# Output of a DFT surrogate for possibly hypothetical materials

Calculations on Mo and Nb on each other's sites in NbMoN [P4/nmm] (charge: 0) with ML-r²SCAN yield a formation energy of a close antisite pair of 1.23 eV.